Machine-learning estimates, not calculations

According to ML-predicted HSE06, a B_Hf substitution next to an O interstitial in Hf0.5Zr0.5O2 in hafnia's polar orthorhombic form, with Hf and Zr in alternate (001) planes has a binding energy associated with B_Hf(0) + O_i(+2) → B_Hf–O_i(+2) of 1.63 eV.
At the ML-estimated r2SCAN level, migration of interstitial H in SiO2 (space group P3221) (α-quartz, charge -1) shows a migration barrier of 0.7 eV.
According to ML-estimated HSE06, substitutional Al on the Zn site in the first coordination shell of Sr at a site normally held by In in crystalline InGaZnO4, with Ga and Zn ordered in rows has a charge-conserving binding energy for Al_Zn(+1) + Sr_In(-1) → Al_Zn–Sr_In(0) of 0.37 eV.
At the ML-predicted HSE06 level, P in place of one O atom beside a Ca atom occupying a Ge site in hexagonal GeO2 (remark: shallow levels aren't counted) shows a +2/+1 charge-state transition energy above the VBM of 2.61 eV.
According to estimated HSE06, the Ni_i defect as a nearest neighbour of Na on the Cu sublattice in Cu2O (space group Pn-3m) (remark: shallow levels aren't counted) has a +1/0 charge-state transition energy above the VBM of 0.91 eV.
According to ML-HSE06, the N-on-O substitution in the first coordination shell of the Mo_Sn substitutional defect in rutile SnO2 (space group P42/mnm) (remark: shallow levels aren't counted) has a thermodynamic charge transition level (+2/+1) from the valence band of 0.94 eV.
At the ML-estimated HSE06 level, Ta in place of one Ga atom next to a Na atom at an interstitial site in zinc-blende GaSb shows a neutral binding energy of 0.14 eV.
According to ML-predicted HSE06, a complex of S at a C site and Sn on the Si site in 4H-SiC has a binding energy (positive if they attract) (S_C(+2) + Sn_Si(0) → S_C–Sn_Si(+2)) of -0.14 eV.
According to ML-predicted HSE06, a substitutional magnesium atom complexed with a substitutional vanadium atom in cubic diamond (C) has a binding energy of the complex (neutral defects, positive means attraction) of 4.68 eV.
According to ML-estimated HSE06, Si on the Ce site next to Ti in place of one Ce atom in fluorite CeO2 (remark: shallow levels aren't counted) has a transition level above valence band (+3/+2) of 0.57 eV.
According to ML-estimated HSE06, a complex of an extra, interstitial H atom and a K atom at an interstitial site in bixbyite Y2O3 (remark: shallow levels aren't counted) has a thermodynamic +2/0 level above the valence band of 3.17 eV.
According to estimated HSE06, the C_Si-S_N pair in beta-Si3N4 (space group P63/m) (remark: shallow levels aren't counted) has a ε(-1/-3) measured down from the conduction band edge of 0.89 eV.